Estimates for ideal, clean interfaces

Mg-terminated KMgF3(001) covered by Zr(0001)
functional: estimated r²SCAN+rVV10
remark: this method failed a lab check: a work of adhesion's change between two substrates
work of separation: 0.89 J/m²

Cs2ZrCl6(100) covered by NbP(001)
functional: estimated r²SCAN+rVV10
remark: this method failed a lab check: work of separation
work of separation: 0.44 J/m²

Fm-3m NiSi2(110) on P-421c Pd4S(001)
functional: estimated r²SCAN+rVV10
work of separation: 3.62 J/m²

P6/mmm ThNi2(0001) on C2/m BiSe2(10-1)
functional: estimated r²SCAN+rVV10
remark: this method failed a lab check: work of separation
work of separation: 2.64 J/m²

CoGa(110) covered by Zr5Te4(100)
functional: estimated r²SCAN+rVV10
work of separation: 1.02 J/m²

YPt2(100) covered by TmMg(100)
functional: estimated r²SCAN+rVV10
work of separation: 3.74 J/m²

Ba2HfS4(110) covered by Ag(110)
functional: estimated r²SCAN+rVV10
remark: this method failed a lab check: work of separation
work of separation: 0.79 J/m²

YCuO2(11-20) covered by Ag2F(10-10)
functional: estimated r²SCAN+rVV10
remark: this method failed a lab check: work of separation
work of separation: 1.58 J/m²

AuI(001) covered by TbMg(110)
functional: estimated r²SCAN+rVV10
remark: this method failed a lab check: work of separation
work of separation: 1.56 J/m²

MgF2(110) covered by RuAl(110)
functional: estimated r²SCAN+rVV10
remark: this method failed a lab check: work of separation
work of separation: 0.66 J/m²

Mg(10-11) covered by PrMg2(111)
functional: estimated r²SCAN+rVV10
work of separation: 1.58 J/m²

P63/mmc BaAgSb(10-12) on P42/mnm SnO2(100)
functional: estimated r²SCAN+rVV10
work of separation: 1.19 J/m²